Task: estimate the ML-r²SCAN result for Cd$_{2}$ThGeO$_{6}$ (111) [Fm$\bar{3}$m].
Answer: γ$_{surf}$ 1.01 J/m²

Task: estimate the ML-r2SCAN+rVV10 result for C$_{12}$H$_{14}$Br$_{2}$Cl$_{4}$N$_{2}$Bi [P2$_{1}$/c].
Answer: hole effective mass 3.6 m_0

Task: estimate the ML-r2SCAN with HSE06 band edges result for interstitial H in BeO [P42/mnm] (in the growth that favours it most) (remark: further charges may be stable).
Answer: formation energy with the Fermi level at midgap 3.31 eV

Q: What does ML-r²SCAN give for a crystalline Au$_{3}$TiC$_{4}$ gate on ZrO$_{2}$, with 2 interfacial O atoms per nm² (remark: a learned potential made the glass; this method failed a lab check)?
A: The effective work function (EWF) is 4.15 eV.

Q: What does ML-r2SCAN+rVV10 give for MgSc2O4 [Fd-3m]?
A: The predicted energy gap is 4.53 eV.

Q: What does ML-r²SCAN give for ZrBe$_{3}$Ge$_{2}$N$_{6}$ [P$\bar{4}$]?
A: The r2SCAN high-frequency relative permittivity is 5.50.

Task: estimate the ML-r2SCAN+rVV10 result for BaMg2P2 [I4/mmm].
Answer: hole effective mass 0.60 m_0

Task: estimate the ML-r2SCAN with HSE06's shift result for a-Ge$_{0.67}$Ti$_{0.33}$O$_{2}$ (remark: a learned potential made the glass; this method failed a lab check).
Answer: predicted Tauc optical gap 4.71 eV

Q: What does ML-r²SCAN give for Cu$_{2}$BeO$_{2}$ [P$\bar{4}$2m]?
A: The high-frequency relative permittivity is 6.08.

Task: estimate the ML-r²SCAN result for a Ti$_{3}$Zr gate on ZrO$_{2}$ (remark: a learned potential made the glass; this method failed a lab check).
Answer: effective work function (EWF) 3.72 eV

Task: estimate the ML-r²SCAN result for GaSnO$_{3}$ (0001) [R$\bar{3}$].
Answer: E$_{vac}$ − E$_{VBM}$ 5.43 eV

Q: What does ML-r2SCAN and HSE06 give for gillardite (Cu$_{3}$Ni(OH)$_{6}$Cl$_{2}$)?
A: The high-frequency relative permittivity is 3.23.